Ga0.375Al0.625As/InP heterojunction, pseudomorphic on InP(001); ML-HSE06+SOC (remark: this method failed a lab check); conduction band discontinuity ΔEc (positive if higher in InP): -0.4 eV
Ga0.125Al0.875As/Cd0.125Zn0.875Se heterojunction, pseudomorphic on GaAs(001); ML-HSE06+SOC (remark: this method failed a lab check); conduction band discontinuity ΔEc (positive if higher in Zn0.875Cd0.125Se): -0.3 eV
Cd0.8125Zn0.1875Se/ZnTe0.1875Se0.8125 heterojunction, pseudomorphic on InP(001); ML-HSE06+SOC (remark: this method failed a lab check); conduction band discontinuity ΔEc (positive if higher in ZnSe0.8125Te0.1875): 0.7 eV
In0.1875Ga0.8125As0.6875Sb0.3125/In0.0625Al0.9375As0.8125Sb0.1875 heterojunction, pseudomorphic on InP(001); ML-HSE06+SOC (remark: this method failed a lab check); conduction band discontinuity ΔEc (positive if higher in In0.0625Al0.9375As0.8125Sb0.1875): 0.5 eV
AlSb0.6875As0.3125/AlSb heterojunction, pseudomorphic on GaAs(001); ML-HSE06+SOC (remark: this method failed a lab check); conduction band discontinuity ΔEc (positive if higher in AlSb): 0.0 eV
Hg0.0625Zn0.75Cd0.1875Se/Al0.5In0.5P heterojunction, pseudomorphic on In0.5Ga0.5P(001); ML-HSE06+SOC (remark: this method failed a lab check); conduction band discontinuity ΔEc (positive if higher in In0.5Al0.5P): 0.4 eV
GaP0.5625As0.4375/Ga0.4375In0.5625As heterojunction, pseudomorphic on InP(001); ML-HSE06+SOC (remark: this method failed a lab check); conduction band discontinuity ΔEc (positive if higher in In0.5625Ga0.4375As): -0.5 eV
Mg0.5625Hg0.4375Se/In0.3125Al0.6875As0.5625Sb0.4375 heterojunction, pseudomorphic on GaSb(001); ML-HSE06+SOC (remark: this method failed a lab check); conduction band discontinuity ΔEc (positive if higher in In0.3125Al0.6875As0.5625Sb0.4375): 0.8 eV